Rough figures, taken from calculations and perturbed at random.

For the transition level above valence band (+3/+2) of N on O's site next to Sr on La's site in rhombohedral LaAlO3 (R-3c), approximate r2SCAN yields about 0.2 eV.
We report the approximate r2SCAN vacancy formation energy for diffusion of Pt-site Pd via Pt vacancies in Pt as 0.51 eV.
The approximate r2SCAN value of the migration barrier (in all three dimensions) for Zr migration by the interstitial mechanism in SiGe (F-43m, ordered zinc-blende, charge 0, unpaired electrons: 2) is about 1.56 eV.
In this work, the electron barrier for the monolayer GaS/RuO<sub>2</sub>(110) interface (remark: this method failed a lab check: a barrier's change between two contacts, against spectra) at the approximate r²SCAN+rVV10 with HSE06 band edges level is 1.35 eV.
The approximate r²SCAN+rVV10 with HSE06 band edges functional places the hole barrier from the lower sheet into the upper for monolayer BiI<sub>3</sub> stacked on monolayer PbI<sub>2</sub> (remark: this method failed a lab check: barrier for holes) at about -0.3 eV.
We report the approximate r²SCAN (Ansatz, relaxing) segregation energy per defect for a Σ7 (111) twist grain boundary in Cu with a vacancy at its most open site as about -0.8 eV.
If you need the lowest energy found relative to the nearest pair (charge +1, 3.61 Å apart) for a substitutional Sc impurity at the Zr site next to the O vacancy in monoclinic ZrO<sub>2</sub>, approximate r2SCAN gives 0.4 eV.
